tetragonal CaYHfGa [P4mm] / ML-r2SCAN / Young's modulus (Y): 80 GPa